Rough figures, taken from calculations and perturbed at random.

System: a BaTiO3(100) [Amm2]/SnF3(100) [Fm-3m] stack; functional: approximate r2SCAN+rVV10; ideal work of separation (W_sep): 1.3 J/m².
Note on Fe(110) on Ga2O3(100) (β-gallia structure) (remark: this method failed a lab check: a work of adhesion's change between two substrates): separation work with approximate r2SCAN+rVV10 is 0.93 J/m².
Within approximate r2SCAN+rVV10, the ideal work of separation (W_sep) for a MgAl2O4(111) [Fd-3m]/Ta2O5(100) [C2/c] stack comes to 2.45 J/m².
In approximate r2SCAN+rVV10, the separation work associated with Ti(0001) on SnO2(110) (rutile structure) (remark: the interface didn't stay intact; this method failed its lab check) is about 6.03 J/m².
Our approximate r2SCAN+rVV10 estimate of the ideal work of separation (W_sep) for a CoSi(111) [P213]/ZnO(10-10) [P63mc] stack (remark: this method failed a lab check: work of separation) is 2.7 J/m².
For a VB(010) [Cmcm]/Y6WO12(11-20) [R-3] stack (remark: this method failed a lab check: work of separation), the ideal work of separation (W_sep) expected from approximate r2SCAN+rVV10 is 1.81 J/m².
As for P63/mmc Ti2AlC(0001) on F-43m ZnTe(110) (remark: this method failed a lab check: work of separation), the ideal work of separation (W_sep) with approximate r2SCAN+rVV10 comes out at 2.32 J/m².
As for R-3m GeSb2Te4(0001) on Cmcm SnSe(010), the ideal work of separation (W_sep) with approximate r2SCAN+rVV10 comes out at about 0.52 J/m².
With the approximate r2SCAN+rVV10 functional, the ideal work of separation (W_sep) for Fm-3m LaMg3(100) on Cmce Ga(001) works out to about 1.87 J/m².
What does approximate r2SCAN+rVV10 give for the ideal work of separation (W_sep) of P63/mmc Ti(10-10) on R-3c ScBO3(10-14) (remark: this method failed a lab check: work of separation)? about 1.75 J/m².
Note on a TbAs(100) [Fm-3m]/CoSi(100) [P213] stack: ideal work of separation (W_sep) with approximate r2SCAN+rVV10 is about 1.7 J/m².
For the ideal work of separation (W_sep) of I4/mmm Ba2PbO4(112) on P-6m2 InSe(0001), approximate r2SCAN+rVV10 yields about 0.4 J/m².
With approximate r2SCAN+rVV10, the separation work for the In(101)/Zr-terminated Zr2SnC(0001) (211 MAX type) interface is 2.8 J/m².
